These notes report only estimates from a machine-learned model of what the named methods would give, not calculations or measurements. Some random noise has been added.

Q: What is the ML-predicted r2SCAN bulk-to-interface transfer energy (dopant energy at the best interface site minus that in the semiconductor) for W at an interstitial site where SrSi (relaxed from COD 1538529) meets Si(110) (remark: an idealized interface)? A: -0.9 eV.
Property: segregation energy (dopant energy at the best interface site minus that inside the semiconductor); system: the Mn_i defect at the junction of Lu and Si(110) (remark: an idealized interface); ML-predicted r2SCAN value: about -2.4 eV.
Estimated segregation energy (negative when the best interface site is more stable than a site inside the semiconductor) for the As-on-Ge substitution where Ga meets Ge(001) (remark: an idealized interface) (ML-predicted r2SCAN): -1.1 eV.
The ML-predicted r2SCAN functional places the segregation energy for the Ru interstitial at the interface that SiGe(001) forms with OsO2 (remark: an idealized interface) at -0.9 eV.
The ML-predicted r2SCAN number for the interface segregation energy of a substitutional P atom at the boundary between SiGe(001) and a film of YSi (remark: an idealized interface) is about -2.1 eV.
Entry for interstitial Zn sitting between the PdCoO2 film and the Si(111) surface (remark: an idealized interface): ML-predicted r2SCAN interfacial dopant segregation energy = about -2.17 eV.
For an extra Fe atom between lattice sites at the amorphous Hf0.5Zr0.5O1.45N0.36/Si(001) interface (remark: an idealized interface; a learned potential made the glass), we find the ML-predicted r2SCAN best-site segregation energy to be -0.5 eV.
For the bulk-to-interface segregation energy for one W atom in an interstitial position at the Si(110) face beneath a layer of Pt3In (remark: an idealized interface), the ML-predicted r2SCAN value is -2.41 eV.
For reference, the ML-predicted r2SCAN dopant segregation energy (best interface site relative to the semiconductor interior, negative if the interface is preferred) for the Mg-on-Si substitution at the interface between BaSi (relaxed from COD 2311051) and Si(001) (remark: an idealized interface) is about -2.4 eV.
Note on Hf at an interstitial site at the junction of TaGe2 and Si(001) (remark: an idealized interface): segregation energy (best interface site versus semiconductor bulk, negative values favour pile-up) with ML-predicted r2SCAN is -3.5 eV.
Estimated best-site segregation energy for a single Mn interstitial in the interfacial region of Sc2Pt/Si(110) (remark: an idealized interface) (ML-predicted r2SCAN): -1.6 eV.
ML-predicted r2SCAN predicts the energy of segregation (dopant at the optimal interface site minus dopant in the semiconductor) for In on the Si sublattice at the junction of Sn and Si(001) (remark: an idealized interface) to be -1.20 eV.
In this work, the energy of segregation (dopant at the optimal interface site minus dopant in the semiconductor) for one Au atom in an interstitial position at the junction of W and Si(001) (remark: an idealized interface) at the ML-predicted r2SCAN level is -2.8 eV.
The ML-predicted r2SCAN functional places the segregation energy per atom (most stable interface position minus a position inside the semiconductor) for the Au_i defect placed at the NbSi2-on-Ge(110) interface (remark: an idealized interface) at about -2.8 eV.
The ML-predicted r2SCAN value of the bulk-to-interface transfer energy (dopant energy at the best interface site minus that in the semiconductor) for V on SiGe(110) with B at a site normally held by Si at the interface (remark: an idealized interface) is about -0.6 eV.
ML-predicted r2SCAN predicts the interfacial segregation energy (energy at the preferred interface site, taking the semiconductor interior as zero) for Se on the Si sublattice at the buried interface of amorphous ScTaO4-covered Si(001) (remark: an idealized interface; a learned potential made the glass) to be -2.7 eV.
At the ML-predicted r2SCAN level, the minimum segregation energy (interface minus semiconductor interior, at the most favourable site) for the Te-on-Si substitution at the SiGe3(001) face beneath a layer of amorphous Y0.8Ta0.2O1.7 (remark: an idealized interface; a learned potential made the glass) is -1.7 eV.
